Surrogate-model predictions

Si on C's site next to interstitial Na in 4H-SiC (P63mc) was studied in ML-predicted HSE06, where its charge-neutral pair binding energy equals 0.27 eV.

A nearest-neighbor pair of a phosphorus atom occupying a nitrogen site and a germanium atom occupying an aluminum site in wurtzite AlN was studied in ML-HSE06, where its binding energy for all-neutral constituents equals 0.91 eV.

Within surrogate r2SCAN, the -4 state of the Zn_Ti-V_Ti pair in TiO2 (P42/mnm) (rutile) is found to have a kinetic barrier to long-range diffusion of 1.73 eV.

Within estimated HSE06, interstitial H next to interstitial vanadium (V, which isn't a vacancy) in cubic Sc2O3 (Ia-3) is found to have a pairing energy for (H<sub>i</sub>–vanadium<sub>i</sub>)<sup>-</sup> from H<sub>i</sub><sup>-</sup> + vanadium<sub>i</sub><sup>0</sup> (positive = bound) of 0.42 eV.